Within ML-r2SCAN, a (110) slab of cubic As₃Ni₇P₂₁Rh [Fm3̄m] is found to have a surface energy of 0.93 J/m².